Estimated by a model fitted to DFT

- 4H-SiC (P63mc), I on C's site next to interstitial N: ML-estimated HSE06 binding energy ((I_C-N_i) (q = +2) from I_C (q = +2) + N_i (q = 0), isolated defects minus complex) 1.6 eV
- o-hafnium oxide (Pca2_1), complex of substitutional S on the O site and substitutional Y on the Hf site: estimated HSE06 binding energy ((S_O-Y_Hf) (q = +3) from S_O (q = +4) + Y_Hf (q = -1), isolated defects minus complex) 0.91 eV